Estimates, from a fitted model

# ML-estimated band gap [eV]; ML-estimated highest Raman-active frequency [cm⁻¹]; ML-estimated Young's modulus [GPa]; ML-estimated bulk modulus [gigapascals]; ML-estimated heat of formation [eV/atom]
AgPr(PS3)2: 2.5, 581, 47.2, 38.7, -0.89
Sr0.94Ca0.06Cd2P2: 1.4, 260, 88, 60, -0.72
SrBi0.99P0.01O3: 1.3, 582, 131, 121, -2.06
BaTi2O4.5S0.5: 2.4, 819, 148, 108, -3.26
Eu0.4Ge0.6Se0.26Te0.74: 0.9, 194, 52, 35.3, -0.88
Li7Al3O8: 7.0, 825, 151, 91, -2.73
Ba2CuMoO6 (C2/m, no. 12): 2.1, 802, 140, 111, -2.43
NaSn0.9Ge0.1As: 0.73, 249, 44.0, 31.8, -0.35
Cd0.83Zn0.17S: 2.6, 320, 53, 62, -0.82
Gd2CaB4O10: 6.4, 1298, 157, 143, -3.24
TmOF: 7.1, 540, 191, 144, -4.23
La2Cu2S2O3: 2.1, 545, 112, 91, -2.30
CoO3S (P4mm, no. 99): 3.9, 1077, 85, 66, -1.34
Cu3Cr0.51Bi0.49S4 (I-42m, no. 121): 0.57, 394, 63, 73, -0.37
Dy0.06Ho0.94Ni0.92Sb (F-43m): 0.16, 199, 144, 98, -0.97
Lu4Ti3S4I4O18: 2.3, 1125, 58, 43.2, -2.40
HgCeTe6Sn2 (Pmc2_1, no. 26): 0.56, 186, 37.9, 31.4, -0.59
AlN0.2O0.8: 4.2, 782, 217, 156, -2.55
NaK3GeO4: 4.5, 758, 45.4, 42.5, -1.98
Fe0.153Mn0.017ZrN2: 1.5, 849, 273, 225, -1.34
PbMo0.64W0.36O4: 3.5, 939, 64, 64, -1.85
ZnHg3(TeI2)2: 2.1, 223, 22.8, 18.8, -0.42
NaSb0.9Y0.1S2: 1.7, 324, 35.6, 26.6, -0.85
Na0.2Ag0.8Cl (Fm-3m, no. 225): 3.3, 184, 20.9, 36.7, -0.93
La8In2Ga2Sb2S21: 2.2, 389, 67, 56, -1.70
K2Tm2GeSe6: 2.1, 278, 37.7, 25.1, -1.51
Ga0.9Al0.1N (P6_3mc, no. 186): 3.6, 741, 275, 200, -0.81
RbTaP2S7: 2.3, 647, 23.3, 16.1, -0.81
Bi3PPbW2O13: 3.1, 1060, 92, 74, -1.87
La5As2Se9Cl0.75F2.25: 1.8, 320, 65, 52, -2.02
Al0.58Ga0.42N: 4.7, 773, 303, 205, -1.27
Ni0.95Mg0.05O (R-3m, no. 166): 3.8, 489, 233, 192, -1.32